Surrogate-model predictions for possibly hypothetical materials.

Task: estimate the ML-r2SCAN result for LiGeO2F (I4/mcm).
Answer: ion-clamped dielectric constant (r²SCAN) 3.19

Task: estimate the ML-r2SCAN result for the Zr2AuZn6 (01-11) surface (P-3m1).
Answer: vacuum work function 4.15 eV